Machine-learning estimates, not calculations

Formula & Method & Remark & Result \\
\hline
Pm-3m HoRh(100) on Fm-3m Co2FeAl(111) & ML-r²SCAN+rVV10 & - & work per unit area to separate the interface into two free surfaces 4.57 J m-2 \\
cubic Au(110)/hexagonal Tc(10-11) interface & ML-r²SCAN+rVV10 & - & work per unit area to separate the interface into two free surfaces 3.49 J m-2 \\
rhombohedral NaYS$_{2}$(0001)/hexagonal ScAl$_{3}$C$_{3}$(0001) interface & ML-r²SCAN+rVV10 & - & work per unit area to separate the interface into two free surfaces 1.93 J m-2 \\
orthorhombic Ba$_{2}$PdF$_{6}$(100)/cubic CaSe(100) interface & ML-r²SCAN+rVV10 & - & work per unit area to separate the interface into two free surfaces 1.17 J m-2 \\
trigonal CaSb$_{2}$O$_{6}$(11-20)/rhombohedral CdCl$_{2}$(0001) interface & ML-r²SCAN+rVV10 & - & work per unit area to separate the interface into two free surfaces 0.24 J m-2 \\
P42/mnm Ti2N(110) on Fm-3m TbTe(100) & ML-r²SCAN+rVV10 & - & work per unit area to separate the interface into two free surfaces 2.03 J m-2 \\
trigonal Ta$_{2}$N(11-2-1)/tetragonal HfO$_{2}$(100) interface & ML-r²SCAN+rVV10 & this method failed a lab check: work of separation & work per unit area to separate the interface into two free surfaces 1.93 J m-2 \\
cubic LaSe(100)/cubic VIr$_{3}$(100) interface & ML-r²SCAN+rVV10 & - & work per unit area to separate the interface into two free surfaces 2.71 J m-2 \\
tetragonal CaWO$_{4}$(001)/orthorhombic AlGaN$_{2}$(010) [wurtzite (10-10)] interface & ML-r²SCAN+rVV10 & - & work per unit area to separate the interface into two free surfaces 1.05 J m-2 \\
RuAl(110) deposited on BaO(110) & ML-r²SCAN+rVV10 & this method failed a lab check: a work of adhesion's change between two substrates & reversible work per unit area to separate the interface into two free surfaces 1.25 J m-2 \\
cubic Li(100)/orthorhombic PdGe(101) interface & ML-r²SCAN+rVV10 & - & work per unit area to separate the interface into two free surfaces 2.1 J m-2 \\
orthorhombic Zr$_{2}$Se(110)/tetragonal Hf$_{3}$Si$_{2}$(110) interface & ML-r²SCAN+rVV10 & - & work per unit area to separate the interface into two free surfaces 3.86 J m-2 \\